Br2 Cl1 Cr3 Ho3 O12 [Pc, #7] / ML-HSE06+D3 (remark: 4f levels left out) / estimated VBM–CBM gap: 1.6 eV
Na6Li4Ba5Mg5H30 [P1] / ML-DD-RSH-CAM with spin-orbit coupling / estimated VBM–CBM gap: 4.7 eV
calcium vanadium oxide (Ca$_6$VO$_8$) [Fm-3m, #225] / ML-DFT-HSE06 / estimated VBM–CBM gap: 2.8 eV
Al8 Ba3 In4 S24 Sr3 [Imm2, #44] / ML-DFT-HSE06 / estimated VBM–CBM gap: 3.5 eV
Hf1 In4 Sb4 Se11 [P-3m1, #164] / ML-DFT-HSE06 / estimated VBM–CBM gap: 0.2 eV
Ca1 O6 P2 Pd1 [Pm, #6] / ML-DFT-HSE06 / estimated VBM–CBM gap: 2.4 eV
protactinium cobalt antimonide (Pa$_3$Co$_3$Sb$_4$) [I-43d, #220] / ML-DFT-HSE06 / estimated VBM–CBM gap: 0.9 eV
Co2 La2 O3 Se2 [P2$_1$, #4] / ML-DFT-HSE06 / estimated VBM–CBM gap: 3.0 eV
Br4 Cl2 Pt1 Sn1 [R-3, #148] / ML-DFT-HSE06 / estimated VBM–CBM gap: 2.3 eV
Sc24CrSe23S24 [P1] / ML-DFT-HSE06 / estimated VBM–CBM gap: 1.2 eV
CoNbSe4 [Pmn21] / ML-DFT-HSE06 / estimated VBM–CBM gap: 0.0 eV
TlPd2O4 [I41/a] / ML-DFT-HSE06 / estimated VBM–CBM gap: 0.0 eV
Zn2Te [Pa-3] / ML-DFT-HSE06 / estimated VBM–CBM gap: 0.0 eV
magnesium tin arsenide (Mg$_4$SnAs$_4$) [P-43m, #215] / ML-DFT-HSE06 / estimated VBM–CBM gap: 0.9 eV
Br1 Cd11 H24 N1 O2 [P-1, #2] / ML-DFT-HSE06 / estimated VBM–CBM gap: 2.2 eV
cesium mercury neptunium oxide (Cs$_2$HgNp$_3$O$_{12}$) [C2/m, #12] / ML-DFT-HSE06 / estimated VBM–CBM gap: 2.6 eV
nickel tin arsenide (Ni$_5$SnAs$_2$) [Immm, #71] / ML-DFT-HSE06 / estimated VBM–CBM gap: 0.0 eV
(NH4)2BeF4 [Pnma] / ML-DFT-HSE06 / estimated VBM–CBM gap: 9.2 eV
Al3 C2 N1 Si1 [R3m, #160] / ML-HSEsol / estimated VBM–CBM gap: 0.7 eV
barium palladium selenide (BaPd$_2$Se$_3$) [P2$_1$/m, #11] / ML-DD-r2SCANH with spin-orbit coupling / estimated VBM–CBM gap: 1.1 eV
magnesium plutonium vanadium fluoride (MgPuVF$_6$) [P-31c, #163] / ML-DFT-HSE06 / estimated VBM–CBM gap: 2.8 eV
Ba7 H1 O16 [I-42m, #121] / ML-PBE0 / estimated VBM–CBM gap: 2.7 eV
Mn-Pd-W compound MnPdW [F-43m, #216] / ML-DFT-HSE06 / estimated VBM–CBM gap: 0.0 eV
thallium molybdenum oxide (Tl$_2$MoO$_4$) [Pnma, #62] / ML-DFT-HSE06 / estimated VBM–CBM gap: 4.3 eV
SrScO [P2/m] / ML-DFT-HSE06 / estimated VBM–CBM gap: 0.0 eV
strontium neptunium nitride (Sr$_4$NpN$_5$) [I4, #79] / an ML model of an optimally tuned hybrid with spin-orbit coupling / estimated VBM–CBM gap: 2.4 eV
thallium erbium calcium chloride (TlErCaCl$_6$) [P312, #149] / ML-DFT-HSE06 (remark: 4f levels left out) / estimated VBM–CBM gap: 5.4 eV
lithium yttrium lutetium fluoride (Li$_3$Y$_2$LuF$_{12}$) [P2/c, #13] / ML-G0W0 with spin-orbit coupling / estimated VBM–CBM gap: 11.2 eV
Ca1 Ga2 S3 Se1 [Fddd, #70] / ML-DFT-HSE06 / estimated VBM–CBM gap: 3.5 eV
Mg2SeS [R3m] / ML-DFT-HSE06 / estimated VBM–CBM gap: 3.7 eV
Ag2 Hg1 Se2 Si1 Te2 [Pmn2$_1$, #31] / ML-DFT-HSE06 / estimated VBM–CBM gap: 0.9 eV
potassium cerium magnesium selenide (K$_2$CeMgSe$_4$) [P1, #1] / ML-DFT-HSE06 / estimated VBM–CBM gap: 1.8 eV